Estimates from a network trained on simulations for possibly hypothetical materials.

When the InAs₀.₉₃₇₅P₀.₀₆₂₅/Al₀.₆₂₅Ga₀.₃₇₅As₀.₄₃₇₅Sb₀.₅₆₂₅ heterojunction, (001) orientation, at the in-plane lattice constant of InP is calculated with ML-HSE06 with spin–orbit coupling (remark: this method failed a lab check), the conduction band offset ΔEc (positive if lower in InAs₀.₉₃₇₅P₀.₀₆₂₅) is 1.20 eV.
We ran ML-HSE06 with spin–orbit coupling on the CdSe₀.₀₆₂₅Te₀.₉₃₇₅/Al₀.₀₆₂₅Ga₀.₉₃₇₅Sb heterojunction, (110) orientation, at the in-plane lattice constant of InAs (remark: this method failed a lab check) and found that its conduction band offset ΔEc (positive if lower in CdSe₀.₀₆₂₅Te₀.₉₃₇₅) is 0.05 eV.
We ran ML-HSE06 with spin–orbit coupling on the In₀.₂₅Ga₀.₇₅As/Al₀.₆₈₇₅Ga₀.₃₁₂₅P heterojunction, (001) orientation, at the in-plane lattice constant of GaAs (remark: this method failed a lab check) and found that its conduction band offset ΔEc (positive if lower in In₀.₂₅Ga₀.₇₅As) is 0.07 eV.
When the Si₀.₀₆₂₅Ge₀.₈₄₃₇₅Sn₀.₀₉₃₇₅/Si₀.₅₃₁₂₅Ge₀.₄₆₈₇₅ heterojunction, (001) orientation, at the in-plane lattice constant of Si is calculated with ML-HSE06 with spin–orbit coupling (remark: this method failed a lab check), the conduction band offset ΔEc (positive if lower in Si₀.₀₆₂₅Ge₀.₈₄₃₇₅Sn₀.₀₉₃₇₅) is -0.11 eV.
We ran ML-HSE06 with spin–orbit coupling on In0.625Al0.375Sb/Hg0.125Zn0.125Mg0.75Te on CdTe(001) (remark: this method failed a lab check) and found that its conduction band offset ΔEc (positive if lower in In₀.₆₂₅Al₀.₃₇₅Sb) is 0.49 eV.
When the Si₀.₄₀₆₂₅Ge₀.₅₉₃₇₅/Ge heterojunction, (001) orientation, at the in-plane lattice constant of Ge is calculated with ML-HSE06 with spin–orbit coupling (remark: this method failed a lab check), the conduction band offset ΔEc (positive if lower in Si₀.₄₀₆₂₅Ge₀.₅₉₃₇₅) is 0.25 eV.
When the In₀.₅Al₀.₁₈₇₅Ga₀.₃₁₂₅As/In₀.₅Ga₀.₅As heterojunction, (001) orientation, at the in-plane lattice constant of GaSb is calculated with ML-HSE06 with spin–orbit coupling (remark: this method failed a lab check), the conduction band offset ΔEc (positive if lower in In₀.₅Al₀.₁₈₇₅Ga₀.₃₁₂₅As) is -0.17 eV.
When the GaAs₀.₈₁₂₅P₀.₁₈₇₅/AlAs₀.₅₆₂₅P₀.₄₃₇₅ heterojunction, (001) orientation, at the in-plane lattice constant of GaAs is calculated with ML-HSE06 with spin–orbit coupling (remark: this method failed a lab check), the conduction band offset ΔEc (positive if lower in GaAs₀.₈₁₂₅P₀.₁₈₇₅) is -0.22 eV.